Ba6P3Br2Cl (space group P-3m1) / ML-r²SCAN+rVV10 / formation energy: -1.91 eV/atom